Estimated by a model fitted to DFT

- trigonal HfTe2(0001) on a cubic ScPt(110) substrate: ML-predicted r2SCAN+rVV10 work of interfacial separation 1.14 J/m^2
- orthorhombic Zr3AlN(001) on a β-WP2(021) substrate: ML-predicted r2SCAN+rVV10 work of interfacial separation 3 J/m^2
- orthorhombic BaMgF4(010) on a tetragonal BaTiO3(100) substrate: ML-predicted r2SCAN+rVV10 work of interfacial separation 1.16 J/m^2
- cubic YB12(111) on a tetragonal CoSn2(100) substrate: ML-predicted r2SCAN+rVV10 work of interfacial separation 2.26 J/m^2
- interface between Sc(0001) and rhombohedral MoB2-structured MoB2(10−14): ML-predicted r2SCAN+rVV10 (remark: this method has passed no lab check, and failed one on pairs that react) work of separation (WoS) 4.25 J/m^2
- trigonal CaCd2P2(0001) on a cubic BaF2(111) substrate: ML-predicted r2SCAN+rVV10 work of interfacial separation 0.82 J/m^2
- hexagonal VP(10-10) on an orthorhombic CaCl2(100) substrate: ML-predicted r2SCAN+rVV10 (remark: this method failed a lab check: work of separation) work of interfacial separation 0.35 J/m^2
- Pm-3m TiRe(100) on P213 OsSi(110): ML-predicted r2SCAN+rVV10 (remark: this method failed a lab check: work of separation) work of interfacial separation 5.4 J/m^2
- hexagonal YGa2(10-11) on a monoclinic Ni3Sn4(100) substrate: ML-predicted r2SCAN+rVV10 work of interfacial separation 2.7 J/m^2
- hexagonal Hf(0001) on a hexagonal CuAlO2(10-10) substrate: ML-predicted r2SCAN+rVV10 (remark: this method failed a lab check: work of separation) work of interfacial separation 2.71 J/m^2
- rock-salt LiH(100) on an antifluorite K2Te(110) substrate: ML-predicted r2SCAN+rVV10 work of interfacial separation 0.28 J/m^2
- cubic YB6(111) on a monoclinic MoO2(010) substrate: ML-predicted r2SCAN+rVV10 work of interfacial separation 2.21 J/m^2